Machine-learning estimates (not simulated directly).

| Crystal | Symmetry | Method | Atomization energy per atom with SOC [eV atom⁻¹] |
|---|---|---|---|
| Tl4Ag6Te14Au3 | I-42m | ML-DFT-r2SCAN | 2.46 |
| Ti₄Mn₃Ru | Pmmm | ML-DFT-r2SCAN | 4.64 |
| TiNb | I4/mmm | ML-DFT-r2SCAN | 5.40 |
| C₁₁H₅AuBr₂F₅N | P1̄ | ML-r2SCAN+rVV10 | 4.90 |